A fitted model's guesses (not simulated directly):

ML-r²SCAN+rVV10 run on monoclinic In₄Se₃S₂ (space group C2/m) finished: bulk modulus = 50.2 GPa
ML-r2SCAN meta-GGA run on La2RhGa10 (space group I4/mmm) finished: bulk modulus = 85 GPa
ML-r²SCAN+rVV10 run on orthorhombic CsAgI₂ (space group Cmcm) finished: bulk modulus = 16.6 GPa
ML-r2SCAN meta-GGA run on rhombohedral Pb₃ScYO₆ (space group R3̄c) finished: bulk modulus = 67 GPa
ML-r²SCAN+U run on orthorhombic SiNi₂O₄ (space group Cccm) finished: bulk modulus = 186 GPa
ML-r²SCAN+rVV10 run on triclinic Ni₂P₃O₃F₇ (space group P1) finished: bulk modulus = 22.3 GPa
ML-r2SCAN meta-GGA run on orthorhombic ErSb₂S₄ (space group Pnma) finished: bulk modulus = 38.3 GPa
ML-r2SCAN meta-GGA run on Hf2CrGe2 (space group P4/mbm) finished: bulk modulus = 131 GPa
ML-r²SCAN+rVV10 run on GeTeS (space group P21/c) finished: bulk modulus = 15.9 GPa
ML-r²SCAN+rVV10 run on monoclinic ordered TlTe₀.₅Se₁.₅ (space group P2₁/c) finished: bulk modulus = 22.0 GPa
ML-r2SCAN meta-GGA run on monoclinic V₆N₅ (space group C2/m) finished: bulk modulus = 262 GPa
ML-r2SCAN meta-GGA run on tetragonal Hf₃Ge₂Zn (space group P4/mmm) finished: bulk modulus = 129 GPa